Estimates from a network trained on simulations

When AlAs0.8125P0.1875/In0.0625Al0.375Ga0.5625P on AlP(001) is calculated with ML-HSE06+SOC (remark: this method failed a lab check), the electron barrier from AlAs₀.₈₁₂₅P₀.₁₈₇₅ into In₀.₀₆₂₅Al₀.₃₇₅Ga₀.₅₆₂₅P is 0.3 eV. When In0.3125Al0.6875As/In0.25Al0.6875Ga0.0625As on InP(001) is calculated with ML-HSE06+SOC (remark: this method failed a lab check), the electron barrier from In₀.₃₁₂₅Al₀.₆₈₇₅As into In₀.₂₅Al₀.₆₈₇₅Ga₀.₀₆₂₅As is 0.0 eV. We ran ML-HSE06+SOC on Hg₀.₆₂₅Zn₀.₀₆₂₅Mg₀.₃₁₂₅S/CdS, strained to AlAs₀.₁₂₅P₀.₈₇₅ (110) (remark: this method failed a lab check) and found that its electron barrier from Hg₀.₆₂₅Zn₀.₀₆₂₅Mg₀.₃₁₂₅S into CdS is 0.3 eV. We ran ML-HSE06+SOC on InAs₁₋ₓPₓ (x = 0.625)/InAs₁₋ₓPₓ (x = 0.75), strained to InP (001) (remark: this method failed a lab check) and found that its electron barrier from InAs₀.₃₇₅P₀.₆₂₅ into InAs₀.₂₅P₀.₇₅ is 0.1 eV. When InAs₁₋ₓPₓ (x = 0.75)/AlₓGa₁₋ₓSb (x = 0.25), strained to InAs (001) is calculated with ML-HSE06+SOC (remark: this method failed a lab check), the electron barrier from InAs₀.₂₅P₀.₇₅ into Al₀.₂₅Ga₀.₇₅Sb is 0.8 eV. When GaAs₁₋ₓSbₓ (x = 0.75)/InₓAl₁₋ₓAs (x = 0.5625), strained to InAs (001) is calculated with ML-HSE06+SOC (remark: this method failed a lab check), the electron barrier from GaAs₀.₂₅Sb₀.₇₅ into In₀.₅₆₂₅Al₀.₄₃₇₅As is -0.1 eV. We ran ML-HSE06+SOC on In0.625Ga0.375As/In0.875Ga0.125As0.9375P0.0625 on In0.125Al0.875Sb(001) (remark: this method failed a lab check) and found that its electron barrier from In₀.₆₂₅Ga₀.₃₇₅As into In₀.₈₇₅Ga₀.₁₂₅As₀.₉₃₇₅P₀.₀₆₂₅ is 0.0 eV. When GaAs₁₋ₓSbₓ (x = 0.8125)/InAs, strained to InP (001) is calculated with ML-HSE06+SOC (remark: this method failed a lab check), the electron barrier from GaAs₀.₁₈₇₅Sb₀.₈₁₂₅ into InAs is -0.9 eV. We ran ML-HSE06+SOC on In₀.₅Al₀.₅As₀.₆₈₇₅P₀.₃₁₂₅/MgS, strained to AlAs (001) (remark: this method failed a lab check) and found that its electron barrier from In₀.₅Al₀.₅As₀.₆₈₇₅P₀.₃₁₂₅ into MgS is 0.3 eV. When AlAs₁₋ₓSbₓ (x = 0.4375)/AlₓGa₁₋ₓSb (x = 0.625), strained to InP (001) is calculated with ML-HSE06+SOC (remark: this method failed a lab check), the electron barrier from AlAs₀.₅₆₂₅Sb₀.₄₃₇₅ into Al₀.₆₂₅Ga₀.₃₇₅Sb is 0.1 eV. When Cd₀.₅₆₂₅Mg₀.₄₃₇₅Se₀.₆₈₇₅Te₀.₃₁₂₅/InAs, strained to GaSb (110) is calculated with ML-HSE06+SOC (remark: this method failed a lab check), the electron barrier from Cd₀.₅₆₂₅Mg₀.₄₃₇₅Se₀.₆₈₇₅Te₀.₃₁₂₅ into InAs is -0.9 eV. When ZnTe/AlP on InP(001) is calculated with ML-HSE06+SOC (remark: this method failed a lab check), the electron barrier from ZnTe into AlP is -1.1 eV. When In₀.₃₇₅Ga₀.₆₂₅As₀.₆₈₇₅Sb₀.₃₁₂₅/AlAs, strained to InAs (001) is calculated with ML-HSE06+SOC (remark: this method failed a lab check), the electron barrier from In₀.₃₇₅Ga₀.₆₂₅As₀.₆₈₇₅Sb₀.₃₁₂₅ into AlAs is 0.6 eV. We ran ML-HSE06+SOC on InₓAl₁₋ₓN (x = 0.125)/InₓGa₁₋ₓN (x = 0.125), strained to CdO (0001) (remark: this method failed a lab check) and found that its electron barrier from In₀.₁₂₅Al₀.₈₇₅N into In₀.₁₂₅Ga₀.₈₇₅N is -0.9 eV. We ran ML-HSE06+SOC on AlₓGa₁₋ₓN (x = 0.5625)/Mg₀.₁₂₅Cd₀.₁₂₅Zn₀.₇₅O, strained to In₀.₀₆₂₅Ga₀.₉₃₇₅N (0001) (remark: this method failed a lab check) and found that its electron barrier from Al₀.₅₆₂₅Ga₀.₄₃₇₅N into Mg₀.₁₂₅Cd₀.₁₂₅Zn₀.₇₅O is -1.2 eV. When AlₓGa₁₋ₓAs (x = 0.625)/Ge, strained to GaAs (001) is calculated with ML-HSE06+SOC (remark: this method failed a lab check), the electron barrier from Al₀.₆₂₅Ga₀.₃₇₅As into Ge is -0.2 eV.